Estimated by a model fitted to DFT

estimated HSE06 run on C in Fd-3m, Cl_i defect directly beside one Mg atom in place of a host C atom (remark: shallow levels aren't counted) finished: depth of the +1/0 level below the CBM = 3.33 eV